Approximate values from a learned model for materials that may not exist (not first-principles results).

ML-r2SCAN+rVV10 gives Rb$_{2}$(N$_{3}$)I (space group No. 127) a m$_{h}$* of 2.7 m0.
ML-DFT-r2SCAN predicts that BaRa$_{3}$Mn$_{4}$S$_{8}$ (space group No. 2) has a m$_{h}$* of 7 m0.
ML-r2SCAN+U gives Cs$_{3}$U$_{3}$Se$_{2}$S$_{4}$O$_{3}$ (space group No. 11) a m$_{h}$* of 10 m0.
ML-r2SCAN+U+rVV10 predicts that Sb$_{2}$O$_{3}$F$_{3}$ (space group No. 8) has a m$_{h}$* of 2.3 m0.
ML-DFT-r2SCAN predicts that YGaHfO$_{5}$ (space group No. 15) has a m$_{h}$* of 2.2 m0.
ML-DFT-r2SCAN predicts that Be4Si3GeP8 (space group Cc) has a m$_{h}$* of 0.4 m0.
ML-r2SCAN+rVV10 gives Rb$_{3}$CdBr$_{5}$ (space group No. 140) a m$_{h}$* of 4 m0.
ML-r2SCAN+rVV10 predicts that (ClO2)GeF5 (space group C2221) has a m$_{h}$* of 25 m0.
ML-DFT-r2SCAN gives Sr$_{8}$Pt$_{8}$Te$_{8}$SO$_{47}$ (space group No. 1) a m$_{h}$* of 11 m0.
ML-r2SCAN+rVV10 gives K$_{2}$Th$_{2}$SnTe$_{6}$ (space group No. 12) a m$_{h}$* of 1.9 m0.
ML-DFT-r2SCAN predicts that LiLa3SnSe7 (space group P63) has a m$_{h}$* of 1.1 m0.
ML-r2SCAN+rVV10 gives CsScGeS4 (space group I222, #23) a m$_{h}$* of 1.8 m0.
ML-r2SCAN+U gives Cu$_{2}$CoSiO$_{5}$ (space group No. 15) a m$_{h}$* of 7 m0.
ML-r2SCAN+U gives Cd$_{2}$Co$_{3}$O$_{8}$ (space group No. 2) a m$_{h}$* of 3.2 m0.
ML-HSE06 with spin-orbit coupling where it matters, averaged at 300 K, over all directions gives RbNa$_{2}$RhH$_{6}$ (space group No. 164) an average effective mass of holes with the HSE06 hybrid functional of 21 m0.
ML-DFT-r2SCAN gives BaMg$_{2}$(AsO$_{4}$)$_{2}$ (space group No. 148) a m$_{h}$* of 4 m0.
ML-r2SCAN+rVV10 gives anhydrous magnesium chloride (MgCl$_{2}$) (space group No. 166) a m$_{h}$* of 2.3 m0.
ML-r2SCAN+rVV10 predicts that C$_{6}$H$_{8}$Li$_{2}$O$_{10}$S$_{2}$ (space group No. 2) has a m$_{h}$* of 10 m0.
ML-DFT-r2SCAN predicts that Cs$_{2}$KIn$_{3}$F$_{12}$ (space group No. 166) has a m$_{h}$* of 16 m0.
ML-DFT-r2SCAN predicts that Mg$_{2}$CuNOF$_{7}$ (space group No. 4) has a m$_{h}$* of 25 m0.
ML-r2SCAN+rVV10 gives CsYSeO (space group P63mc) a m$_{h}$* of 1.2 m0.
ML-DFT-r2SCAN predicts that AgPO3 (space group R3c) has a m$_{h}$* of 6 m0.
ML-r2SCAN+rVV10 gives C$_{26}$H$_{30}$O$_{10}$ (space group No. 2) a m$_{h}$* of 9 m0.
ML-r2SCAN+rVV10 predicts that Rb$_{2}$HgCl$_{4}$ (space group No. 11) has a m$_{h}$* of 2.2 m0.